* amorphous SiO<sub>2</sub>/HfO<sub>2</sub> with a mixed-oxide dipole layer (75% Sr, 25% Li): ML-r²SCAN (remark: a learned potential made the glass; this method failed a lab check; the HfO2 is largely crystalline) V<sub>t</sub> shift -1.135 V
* amorphous SiO<sub>2</sub>/HfO<sub>2</sub> with a mixed-oxide dipole layer (50% Rb, 50% Sc): ML-r²SCAN (remark: a learned potential made the glass; this method failed a lab check; the HfO2 is largely crystalline) V<sub>t</sub> shift -1.138 V
* amorphous SiO<sub>2</sub>/HfO<sub>2</sub> with a mixed-oxide dipole layer (75% La, 25% Sm): ML-r²SCAN (remark: a learned potential made the glass; this method failed a lab check; the HfO2 is largely crystalline) V<sub>t</sub> shift -0.613 V
* amorphous SiO<sub>2</sub>/HfO<sub>2</sub> interface with 3.6×10¹⁴ cations per cm² (50% Ba, 50% Yb) added as an oxide layer: ML-r²SCAN (remark: a learned potential made the glass; this method failed a lab check; the HfO2 is largely crystalline) V<sub>t</sub> shift -0.917 V
* amorphous SiO2/HfO2 with an oxide layer of 50% B and 50% Ti: ML-r²SCAN (remark: a learned potential made the glass; this method failed a lab check; the HfO2 is largely crystalline) V<sub>t</sub> shift -0.112 V
* amorphous SiO<sub>2</sub>/HfO<sub>2</sub> with a mixed-oxide dipole layer (75% Th, 25% W): ML-r²SCAN (remark: a learned potential made the glass; this method failed a lab check; the HfO2 is largely crystalline) V<sub>t</sub> shift -0.311 V
* amorphous SiO<sub>2</sub>/HfO<sub>2</sub> with a mixed-oxide dipole layer (75% Zr, 25% Po): ML-r²SCAN (remark: a learned potential made the glass; this method failed a lab check; the HfO2 is largely crystalline) V<sub>t</sub> shift -0.532 V
* amorphous SiO2/HfO2 with an oxide layer of 50% Sr and 50% In: ML-r²SCAN (remark: a learned potential made the glass; this method failed a lab check; the HfO2 is largely crystalline) V<sub>t</sub> shift -0.777 V
* amorphous SiO<sub>2</sub>/HfO<sub>2</sub> with a mixed-oxide dipole layer (50% B, 50% Sm): ML-r²SCAN (remark: a learned potential made the glass; this method failed a lab check; the HfO2 is largely crystalline) V<sub>t</sub> shift -0.336 V
* amorphous SiO<sub>2</sub>/HfO<sub>2</sub> with a mixed-oxide dipole layer (75% Cs, 25% Tc): ML-r²SCAN (remark: a learned potential made the glass; this method failed a lab check; the HfO2 is largely crystalline) V<sub>t</sub> shift -1.576 V
* amorphous SiO2/HfO2 with an oxide layer of 75% Ba and 25% Ga: ML-r²SCAN (remark: a learned potential made the glass; this method failed a lab check; the HfO2 is largely crystalline) V<sub>t</sub> shift -1.064 V
* amorphous SiO2/HfO2 with an oxide layer of 75% Ge and 25% Rb: ML-r²SCAN (remark: a learned potential made the glass; this method failed a lab check; the HfO2 is largely crystalline) V<sub>t</sub> shift -0.700 V
* amorphous SiO<sub>2</sub>/HfO<sub>2</sub> with a mixed-oxide dipole layer (50% Ce, 50% Nb): ML-r²SCAN (remark: a learned potential made the glass; this method failed a lab check; the HfO2 is largely crystalline) V<sub>t</sub> shift -0.437 V
* amorphous SiO<sub>2</sub>/HfO<sub>2</sub> with a mixed-oxide dipole layer (75% Sn, 25% Tm): ML-r²SCAN (remark: a learned potential made the glass; this method failed a lab check; the HfO2 is largely crystalline) V<sub>t</sub> shift -0.065 V
* amorphous SiO2/HfO2 with an oxide layer of 75% B and 25% Eu: ML-r²SCAN (remark: a learned potential made the glass; this method failed a lab check; the HfO2 is largely crystalline) V<sub>t</sub> shift -0.270 V
* amorphous SiO2/HfO2 with an oxide layer of 75% Ca and 25% Th: ML-r²SCAN (remark: a learned potential made the glass; this method failed a lab check; the HfO2 is largely crystalline) V<sub>t</sub> shift -0.771 V
* amorphous SiO<sub>2</sub>/HfO<sub>2</sub> with a mixed-oxide dipole layer (50% Tb, 50% Bi): ML-r²SCAN (remark: a learned potential made the glass; this method failed a lab check; the HfO2 is largely crystalline) V<sub>t</sub> shift -0.586 V
* amorphous SiO<sub>2</sub>/HfO<sub>2</sub> with a mixed-oxide dipole layer (50% Ge, 50% Tl): ML-r²SCAN (remark: a learned potential made the glass; this method failed a lab check; the HfO2 is largely crystalline) V<sub>t</sub> shift -0.807 V
* amorphous SiO2/HfO2 with an oxide layer of 50% B and 50% Mo: ML-r²SCAN (remark: a learned potential made the glass; this method failed a lab check; the HfO2 is largely crystalline) V<sub>t</sub> shift -0.224 V
* amorphous SiO<sub>2</sub>/HfO<sub>2</sub> with a mixed-oxide dipole layer (75% Ga, 25% P): ML-r²SCAN (remark: a learned potential made the glass; this method failed a lab check; the HfO2 is largely crystalline) V<sub>t</sub> shift -0.002 V
* amorphous SiO<sub>2</sub>/HfO<sub>2</sub> with a mixed-oxide dipole layer (75% Mo, 25% Zr): ML-r²SCAN (remark: a learned potential made the glass; this method failed a lab check; the HfO2 is largely crystalline) V<sub>t</sub> shift -0.212 V
* amorphous SiO<sub>2</sub>/HfO<sub>2</sub> with a mixed-oxide dipole layer (75% Ca, 25% Ge): ML-r²SCAN (remark: a learned potential made the glass; this method failed a lab check; the HfO2 is largely crystalline) V<sub>t</sub> shift -0.689 V
* amorphous SiO<sub>2</sub>/HfO<sub>2</sub> with a mixed-oxide dipole layer (50% Sc, 50% Mg): ML-r²SCAN (remark: a learned potential made the glass; this method failed a lab check; the HfO2 is largely crystalline) V<sub>t</sub> shift -0.258 V
* amorphous SiO<sub>2</sub>/HfO<sub>2</sub> with a mixed-oxide dipole layer (75% Yb, 25% Lu): ML-r²SCAN (remark: a learned potential made the glass; this method failed a lab check; the HfO2 is largely crystalline) V<sub>t</sub> shift -0.262 V
* amorphous SiO<sub>2</sub>/HfO<sub>2</sub> with a mixed-oxide dipole layer (50% Pm, 50% La): ML-r²SCAN (remark: a learned potential made the glass; this method failed a lab check; the HfO2 is largely crystalline) V<sub>t</sub> shift -0.607 V
* amorphous SiO<sub>2</sub>/HfO<sub>2</sub> interface with 10.9×10¹⁴ cations per cm² (50% Tm, 50% Sn) added as an oxide layer: ML-r²SCAN (remark: a learned potential made the glass; this method failed a lab check; the HfO2 is largely crystalline) V<sub>t</sub> shift -0.136 V
* amorphous SiO<sub>2</sub>/HfO<sub>2</sub> with a mixed-oxide dipole layer (75% Yb, 25% Be): ML-r²SCAN (remark: a learned potential made the glass; this method failed a lab check; the HfO2 is largely crystalline) V<sub>t</sub> shift -0.227 V
* amorphous SiO<sub>2</sub>/HfO<sub>2</sub> with a mixed-oxide dipole layer (75% Ta, 25% Be): ML-r²SCAN (remark: a learned potential made the glass; this method failed a lab check; the HfO2 is largely crystalline) V<sub>t</sub> shift -0.067 V
* amorphous SiO2/HfO2 with an oxide layer of 50% Ca and 50% La: ML-r²SCAN (remark: a learned potential made the glass; this method failed a lab check; the HfO2 is largely crystalline) V<sub>t</sub> shift -0.789 V
* amorphous SiO<sub>2</sub>/HfO<sub>2</sub> with a mixed-oxide dipole layer (75% Sn, 25% Pb): ML-r²SCAN (remark: a learned potential made the glass; this method failed a lab check; the HfO2 is largely crystalline) V<sub>t</sub> shift -0.276 V
* amorphous SiO<sub>2</sub>/HfO<sub>2</sub> with a mixed-oxide dipole layer (75% Sn, 25% Dy): ML-r²SCAN (remark: a learned potential made the glass; this method failed a lab check; the HfO2 is largely crystalline) V<sub>t</sub> shift -0.101 V
* amorphous SiO<sub>2</sub>/HfO<sub>2</sub> interface with 3.6×10¹⁴ cations per cm² (50% U, 50% Sm) added as an oxide layer: ML-r²SCAN (remark: a learned potential made the glass; this method failed a lab check; the HfO2 is largely crystalline) V<sub>t</sub> shift -0.248 V